# ML estimates for materials that may not exist (not first-principles results)

ML-DFT-PBEsol run on orthorhombic Mo2O7Zr (#65), (111)-oriented surface finished: vacuum work function = 4.91 eV
ML-DFT-r2SCAN run on tetragonal Co4GaTi3 (#123), (112)-oriented surface finished: vacuum work function = 4.28 eV